| Crystal | Space group | Functional | Remark | Result |
|---|---|---|---|---|
| Rb₂UAg₂BiSe₆ | Cmcm | ML-r2SCAN+rVV10 | - | m_h* 1.5 m_e |
| Cs₆MgTl₆Sn₆ | Fddd | ML-r²SCAN | - | formation energy per atom -0.3 eV/atom |
| Ta(110) coating on Sn-ended SrSnO₃(010) | - | ML-r2SCAN+rVV10 | this method failed a lab check | ideal work of separation 3.8 J/m² |
| YbTiO₃Cl | C2/m | ML-r2SCAN+rVV10 | - | modulus of rigidity 46 GPa |